The numbers that follow are not calculations or measurements: all are machine-learned estimates of what the specified method would give. Some random noise has been added.

The best-site segregation energy (interface minus semiconductor interior) obtained with ML-predicted r2SCAN meta-GGA for Al on the Si sublattice where Na meets Si(001) (remark: an idealized interface) is about -1.1 eV.
According to ML-predicted HSE06 hybrid DFT, the interstitial detachment energy (cost of moving the added interstitial far from the cluster, all species neutral) for the complex formed when a single Cr interstitial joins a single AlV defect in silicon (Si) equals about 2.6 eV.
ML-predicted HSE06 hybrid DFT | a complex of Bi occupying one Se site and an added B atom on top of the layer at nearest-neighbour separation in single-layer MoSe<sub>2</sub> | binding energy (neutral pair relative to its separate neutral parts, positive if bound) | 1.87 eV
System: a defect pair of Ru replacing Si and Pd replacing Ge in zincblende SiGe (#216, ordered alloy structure); functional: ML-predicted HSE06 hybrid DFT; binding energy Eb for neutral pair from neutral constituents (positive means attraction): 0.38 eV.
For the Cl-vacancy pair (Cl_O–Va_Sn) in α-tin(II) oxide, the ML-predicted HSE06 hybrid DFT binding energy (positive if they attract) (between neutral defects) is 1.8 eV.
The short answer is that the ML-predicted r²SCAN+rVV10 film-substrate work of separation (including relaxation, with the impurity remaining on the surface where it is more stable) for the interface between Ni(111) and IrO<sub>2</sub>(110) containing S at a dose of 3.8e14 cm^-2 (remark: this method has passed no lab check, and failed one on pairs that react) is 2.2 J m-2.
As for the complex formed by Ba substituting for Ge and Be substituting for Ge in zinc-blende SiGe (ordered alloy), the binding energy (positive if they attract) (between neutral defects) with ML-predicted HSE06 hybrid DFT comes out at 1.3 eV.
In the ML-predicted HSE06 hybrid DFT description of one F atom in an interstitial position held at a vacancy decorated with two Zn on adjacent substitutional sites in diamond cubic Si (Fd-3m), the trapping energy (energy released when the neutral cluster binds one more neutral interstitial) is 2.80 eV.
In this work, the separation energy per unit area (after relaxation, impurity kept on the side that minimizes the energy) for NiAl(110) on WSi-terminated W<sub>5</sub>Si<sub>3</sub>(110) with 4.5 atoms/nm² of Cr between them (remark: this method has passed no lab check, and failed one on pairs that react) at the ML-predicted r²SCAN+rVV10 level is 3.13 J m-2.
The segregation energy (dopant energy at the best interface site minus that inside the semiconductor) for Y<sub>3</sub>Ge<sub>5</sub> on Si(111) with Se substituting for Si at the interface (remark: an idealized interface), according to ML-predicted r2SCAN meta-GGA, is about -1.2 eV.
In ML-predicted r2SCAN meta-GGA, the energy of segregation (dopant at the optimal interface site minus dopant in the semiconductor) associated with the Pd interstitial at an interface site in the a-Ta<sub>0.7</sub>La<sub>0.3</sub>O<sub>2.2</sub>/Si(001) stack (remark: an idealized interface; a learned potential made the glass) is -0.5 eV.
With ML-predicted r2SCAN meta-GGA, the relaxed separation work (lower of the values for leaving the impurity on the film or on the substrate) for Al(001) bonded to HfC(110) with a sheet density of 4.4e14 N atoms per cm² in between (remark: not checked against measurements) is about 2.7 J m-2.
Q: What is the ML-predicted r2SCAN meta-GGA interfacial dopant segregation energy for Mo at an interstitial site at the Ge(001) face beneath a layer of Au (remark: an idealized interface)? A: about -2.4 eV.
For the vacancy-dopant cluster C2NV in Si (elemental silicon) (remark: all defects neutral), we find the ML-predicted HSE06 hybrid DFT overall binding energy to be about 3.5 eV.
For the energy of segregation (dopant at the optimal interface site minus dopant in the semiconductor) of a-ErLaO<sub>3</sub> on Si(001) with a single As atom replacing Si at the interface (remark: an idealized interface; a learned potential made the glass), ML-predicted r2SCAN meta-GGA yields about -0.4 eV.
In the ML-predicted HSE06 hybrid DFT description of the complex formed when an interstitial Cl atom joins the vacancy-centred AsV cluster in diamond-cubic germanium, the sequential binding energy (energy with which the preformed neutral cluster holds one further neutral interstitial) is 2.5 eV.
The table lists the ML-predicted r2SCAN meta-GGA segregation energy (minimum dopant energy over interface sites minus its energy within the semiconductor) for a single Ga atom replacing Si at the Mo<sub>3</sub>Ga (relaxed from COD 4003990)/Si(110) interface (remark: an idealized interface) as about -0.9 eV.
